Estimated by a model fitted to DFT

cubic Sc2O3 (Ia-3), In on Sc's site next to Na on Sc's site by ML-DFT-HSE06 → association energy (In_Sc^{0} + Na_Sc^{0} -> (In_Sc-Na_Sc)^{0}, energy cost of separating the pair) 0.2 eV